ML-r²SCAN+rVV10 gives ZnCdB42Se17 [Pca2_1] (remark: without LO-TO splitting) an ω_max(Γ) of 1152 cm⁻¹.
ML-r²SCAN predicts that Sr8Be2GeSi5Ga4O28 [P2] (remark: without LO-TO splitting) has an ω_max(Γ) of 1079 cm⁻¹.